Surrogate-model predictions

Within surrogate r2SCAN, Ta migration by the vacancy mechanism in SiC in F-43m (3C, on C's site, paired with a vacancy of C, charge 0) is found to have a hopping barrier for long-range diffusion of 5.3 eV.
Pd_Si + V_Si complex carrying total charge -1 in Si (diamond-cubic) was studied in ML-estimated r2SCAN, where its migration barrier equals 1.15 eV.
Within estimated HSE06, a complex of Si at an Al site and a N interstitial in alpha-Al2O3 in R-3c is found to have a reaction energy gain for Si_Al(-1) + N_i(-1) → Si_Al–N_i(-2) of 1.1 eV.
Within estimated HSE06, the 1NN complex of one Na atom in an interstitial position with N at an interstitial site in monoclinic HfO2 in P21/c (remark: shallow levels aren't counted) is found to have a +3/+2 level relative to the VBM of 1.8 eV.
Within ML-r2SCAN, As interstitial with charge +1 in LiTaO3 in R3c (rhombohedral) is found to have an energy barrier for diffusion (excluding formation) of 1.11 eV.
Within ML-predicted HSE06, a complex of aluminum in place of one gallium atom and silicon replacing a nitrogen atom in α-GaN is found to have a binding energy (attraction positive) for Al_Ga(0) + Si_N(0) → Al_Ga–Si_N(0) of -0.16 eV.
One As atom in place of a host Te atom immediately neighbouring substitutional Hf on the Cd site in zinc-blende CdTe in F-43m was studied in ML-predicted HSE06, where its E_B (neutral) equals 2.21 eV.
Pt(i)^+2 in GeO2 (rutile) was studied in surrogate HSE06, where its migration barrier equals 1.32 eV.